Q: What does ML-r2SCAN meta-GGA give for Cs3PuO4(OH)2·3H2O [C2/c]?
A: The static permittivity is 7.5.

Task: estimate the ML-HSE06 hybrid DFT result for substitutional Ca on the Ag site (Ca_Ag) in Ag2In2SeS3 [C2] (remark: further charges may be stable).
Answer: transition level above valence band (+1/0) 1.35 eV